At the ML-r2SCAN meta-GGA level, Ni2SiZr2 (#65) shows a largest magnetic moment from the spin density integrated over an atomic sphere of 0.21 Bohr magnetons.
According to ML-r2SCAN+U, Cu2F6Hg (#206) has a largest magnetic moment from the spin density integrated over an atomic sphere of 0.79 Bohr magnetons.